Machine-learning estimates, not calculations

Calculations on a defect pair of substitutional Si and substitutional Sn in cubic diamond (C) with surrogate HSE06 yield a binding energy (positive if they attract) (Si_C(0) + Sn_C(0) → Si_C–Sn_C(0)) of -3.18 eV. Calculations on Ca on Ga's site next to interstitial F in β-Ga2O3 (C2/m) with ML-HSE06 (remark: shallow levels aren't counted) yield a transition level above valence band (-1/-2) of 1.79 eV. Calculations on a defect pair of N on the B site and a vacant B site in hexagonal BN with ML-predicted HSE06 yield a binding energy (positive if they attract) (between neutral defects) of 2.87 eV. Calculations on Br migration by the interstitial mechanism in AlAs (F-43m) (zinc-blende, charge -1) with surrogate r²SCAN yield a migration barrier of 1.12 eV. With ML-r²SCAN, we obtain for Mo migration by the interstitial mechanism in ZrO2 (P21/c) (monoclinic, charge +4) a migration barrier of 2.31 eV. Calculations on a defect pair of Ge replacing Si and Y replacing Zr in ZrSiO4 (I4_1/amd, No. 141) with ML-estimated HSE06 (remark: shallow levels aren't counted) yield a transition level above valence band (0/-1) of 0.5 eV. Calculations on a defect pair of Ge replacing Zn and the Li interstitial in wurtzite ZnO (P6_3mc, No. 186) with ML-HSE06 yield a binding energy (positive if they attract) (Ge_Zn(0) + Li_i(+1) → Ge_Zn–Li_i(+1)) of 0.09 eV. Calculations on a defect pair of N replacing O and a vacant Hf site in HfO2 (Pca2_1, No. 29) with ML-predicted HSE06 (remark: shallow levels aren't counted) yield a transition level above valence band (-1/-3) of 2.95 eV.